Machine-learned estimates follow: all values approximate what the named method would give, and none is a calculation or measurement. Some random noise has been added.

ML-predicted r2SCAN+rVV10 | the TiAl(101)/CaZrO3(001) (orthorhombic perovskite structure) junction incorporating 8.7 atoms of F per square nanometre (remark: this method failed a lab check: a work of adhesion's change between two substrates) | impurity-modified work of separation | 1.3 J/m²
We consider In(101) bonded to Si2N2O(010) (sinoite structure) with a sheet density of 1.2e15 C atoms per cm² in between (remark: this method failed its lab check), for which the ML-predicted r2SCAN+rVV10 work of separation (relaxed, with the impurity staying on whichever surface gives the lower energy) is about 1.3 J/m².
For the impurity-modified work of separation of Ir(111) in contact with Na2O(111) (antifluorite structure) across an interface containing Al at a coverage of 0.11 ML (remark: not checked against measurements), ML-predicted r2SCAN yields 1.8 J/m².
The relaxed work of separation that ML-predicted r2SCAN+rVV10 assigns to Co(0001) in contact with TiN(110) (rock salt structure) across an interface containing a sheet density of 3.2e14 P atoms per cm² (remark: this method has passed no lab check, and failed one on pairs that react) is 2.5 J/m².
What does ML-predicted r2SCAN+rVV10 give for the interfacial work of separation of an interface holding Cr at a dose of 1.2e15 cm^-2 between Sr(001) and LaScO3(100) (orthorhombic perovskite structure) (remark: this method failed a lab check: a work of adhesion's change between two substrates)? about 1.3 J/m2.
What does ML-predicted r2SCAN give for the work of separation (relaxed, with the impurity staying on whichever surface gives the lower energy) of the Bi(0001)/BiOCl(001) (matlockite structure) interface with an amount of Si equivalent to 3/4 ML (remark: not checked against measurements)? 0.18 J/m².
If you need the relaxed work of separation (cost per unit area of detaching the film, with the impurity on the more favourable face) for a layer of Co(0001) on a substrate of Ta-ended TaN(10-11) (tungsten carbide structure) with an amount of S equivalent to 0.40 ML sandwiched between them (remark: not checked against measurements), ML-predicted r2SCAN gives 2.1 J/m2.
Our ML-predicted r2SCAN estimate of the relaxed separation work for a film of CuAu(101) on rock salt-type LiF(001) with Zr at a coverage of 0.42 ML at the interface (remark: not checked against measurements) is about 0.7 J/m².
What does ML-predicted r2SCAN give for the work of adhesion (energy per area to part the interface into relaxed surfaces, leaving the impurity where the energy is lower) of the Al(001)-on-Mg-ended cubic perovskite-type KMgF3(001) interface carrying Mn at an areal density of 6.4 nm^-2 (remark: not checked against measurements)? about 0.5 J/m2.
Checked the ML-predicted r2SCAN+rVV10 interfacial work of separation for Sn(100) deposited over 1.0e15 O atoms per square centimetre on GaN(10-10) (wurtzite structure) (remark: this method failed its lab check) and got 1.95 J/m².
Going by ML-predicted r2SCAN+rVV10, the relaxed work of separation for the Pd(111)/rock salt-type TiN(001) junction incorporating 7.8 Cl atoms per square nanometre (remark: this method has passed no lab check, and failed one on pairs that react) should be about 0.9 J/m2.
The short answer is that the ML-predicted r2SCAN relaxed separation work for BaO-ended BaZrO3(001) (cubic perovskite structure) covered first with Cl at an areal density of 13.6 nm^-2 and then with Ti(0001) (remark: not checked against measurements) is 0.2 J/m2.
Modelling C49-type HfSi2(111) coated with Al(111), with 6.1 atoms of H per square nanometre at the boundary (remark: this method has passed no lab check, and failed one on pairs that react) with ML-predicted r2SCAN+rVV10, one finds that the relaxed separation work is 1.17 J/m².
Result for the Re(0001)-on-zircon-type YVO4(100) interface carrying Zr at a dose of 7.9e14 cm^-2 (remark: this method failed a lab check: a work of adhesion's change between two substrates), ML-predicted r2SCAN+rVV10 level, relaxed separation energy per unit area: 2.4 J/m2.
For Fe(110) in contact with MnP-type NiGe(011) across an interface containing 1.9 atoms of S per square nanometre (remark: this method has passed no lab check, and failed one on pairs that react), the impurity-modified work of separation at the ML-predicted r2SCAN+rVV10 level of theory is 2.4 J/m2.
Result for a film of La(111) on anti-rutile-type Ti2N(101) with a sheet density of 1.1e15 N atoms per cm² at the interface (remark: not checked against measurements), ML-predicted r2SCAN level, work of separation after relaxation: 2.7 J/m².
